Rough figures, taken from calculations and perturbed at random

formula  space group  system  method  remark  binding energy (positive if they attract) (Hf_La(0) + v_La(-3) → Hf_La–v_La(-3)) [eV]
hexagonal La2O3  P-3m1  Hf on La's site next to a vacancy of La  approximate DFT-HSE06  a level of Hf_La(0) may be missing  0.67